To the reader: each result here is what a machine-learned model estimates the named functional would give, not a calculation or measurement. Some random noise has been added.

Applied to Ag at an interstitial site at the interface of Cd on Si(100) (remark: an idealized interface), estimated r²SCAN gives the energy of segregation (dopant at the optimal interface site minus dopant in the semiconductor) as -2.1 eV.
The predicted segregation energy for Ge substituting for Si at the Sb (arsenic type)/Si(100) interface (remark: an idealized interface), using estimated r²SCAN, is -0.14 eV.
We report the estimated r²SCAN interface segregation energy for Ga substituting for Si at an interface site in the WGe₂/Si(111) stack (remark: an idealized interface) as -0.5 eV.
With estimated r²SCAN, the solute segregation energy (energy with the dopant at its preferred interface site less that with it in the semiconductor) for the Bi/Ge(111) interface with substitutional S (remark: an idealized interface) is about -1.6 eV.
The estimated r²SCAN prediction for the segregation energy (negative when the best interface site is more stable than a site inside the semiconductor) of Te on the Si sublattice at an interface site in the LaSi/SiGe(100) stack (remark: an idealized interface) is about -2.5 eV.
With exchange and correlation described by estimated r²SCAN, the segregation energy (negative when the best interface site is more stable than a site inside the semiconductor) for Bi substituting for Si in the interfacial region of Sc (hcp)/Si(100) (remark: an idealized interface) is -1.5 eV.
Turning to Zr at an interstitial site at the buried interface of ScGe-covered SiGe(100) (remark: an idealized interface), the estimated r²SCAN segregation energy (dopant energy at the best interface site minus that inside the semiconductor) amounts to -1.6 eV.
Going by estimated r²SCAN, the interfacial dopant segregation energy for the Ti_i defect at the interface of NbCrN on Si(100) (remark: an idealized interface) should be about -2.9 eV.
The estimated r²SCAN data give the segregation energy (final minus initial energy as the dopant leaves the semiconductor interior for the best interface site) for the Mo_i defect at an interface site in the Fe₃Si/Si(111) stack (remark: an idealized interface) as -2.7 eV.
If estimated r²SCAN is used for an extra Sc atom between lattice sites at the Si(100) face beneath a layer of a-Nb₂O₅ (remark: an idealized interface; a learned potential made the glass), the resulting segregation energy per dopant atom is -3.56 eV.
For Co at an interstitial site at the interface of NbNi₃ on Ge(111) (remark: an idealized interface), the interfacial segregation energy expected from estimated r²SCAN is about -1.64 eV.
The estimated r²SCAN result for the dopant segregation energy of interstitial Cl sitting between the LaGe (relaxed from COD 7222537) film and the Si(100) surface (remark: an idealized interface) is -5.45 eV.
For an extra S atom between lattice sites at the a-TiO₂/Si(100) interface (remark: an idealized interface; a learned potential made the glass), estimated r²SCAN gives the dopant segregation energy as -2.4 eV.
For reference, the estimated r²SCAN interfacial segregation energy for an interface between a-CaO and Si(100) containing a single Zn interstitial (remark: an idealized interface; a learned potential made the glass) is about -3.0 eV.
The short answer is that the estimated r²SCAN segregation energy for interstitial Zn located at the SiGe₃(001)/a-Tm₀.₇Al₀.₃O₀.₉₁N₀.₃₉ boundary (remark: an idealized interface; a learned potential made the glass) is -4.3 eV.
